{"formula": "Mg16PS15", "sg": "No. 38", "xc": "ML-r²SCAN+rVV10 and r²SCAN", "longitudinal d_max [pC/N]": 7}
{"formula": "Hf2FeO4", "sg": "Fdd2", "xc": "ML-r²SCAN+U and HSE06", "longitudinal d_max [pC/N]": 5}
{"formula": "Lu16Bi15AuO48", "sg": "No. 146", "xc": "ML-r²SCAN+rVV10 and r²SCAN", "longitudinal d_max [pC/N]": 38}
{"formula": "ZnAlGaSe2S2", "sg": "No. 1", "xc": "ML-DFT-r2SCAN", "longitudinal d_max [pC/N]": 2}
{"formula": "CdGa4P4Se", "sg": "No. 160", "xc": "ML-DFT-r2SCAN", "longitudinal d_max [pC/N]": 1}
{"formula": "aluminum(II) oxide", "sg": "No. 92", "xc": "ML-DFT-r2SCAN", "longitudinal d_max [pC/N]": 0}
{"formula": "Cs3O(NO2)", "sg": "I4cm", "xc": "ML-DFT-r2SCAN", "longitudinal d_max [pC/N]": 5}
{"formula": "GdPdSb", "sg": "No. 216", "xc": "ML-r²SCAN and HSE06", "longitudinal d_max [pC/N]": 4}
{"formula": "Mo9S26", "sg": "No. 8", "xc": "ML-r²SCAN+rVV10 and r²SCAN", "longitudinal d_max [pC/N]": 2}
{"formula": "Ag2MgSiTe4", "sg": "I-42m", "xc": "ML-r²SCAN+rVV10 and r²SCAN", "longitudinal d_max [pC/N]": 3}
{"formula": "Ca3Eu3(AlO3)5", "sg": "No. 186", "xc": "ML-DFT-r2SCAN", "longitudinal d_max [pC/N]": 2}
{"formula": "ordered BaSe0.5S0.5", "sg": "No. 31", "xc": "ML-r²SCAN+rVV10 and r²SCAN", "longitudinal d_max [pC/N]": 3}